ML-r²SCAN gives amorphous Si0.46Sc0.28Y0.26O1.73 (remark: a learned potential made the glass) an estimated energy gap including band tails of 4.47 eV.
ML-r2SCAN+rVV10 predicts that the Ir(001)–TaC(110) interface (remark: this method failed a lab check) has an interfacial work of separation of 5.47 J/m^2.
ML-r²SCAN predicts that tetragonal intermetallic Ba2SrAl in P4/mmm has a K0 of 14.4 GPa.
ML-r2SCAN with HSE06 band edges predicts that a titanium-on-tantalum substitution in orthorhombic TlTaS3 (thallium tantalum sulfide) in Pnma (in the growth that favours it most) (remark: further charges may be stable) has an E_form (EF at midgap) of 0.40 eV.